1. ordered Cs0.25K0.75Fe8 (space group #128): ML-DFT (r2SCAN) interband ε2 (1.5 eV) 17.0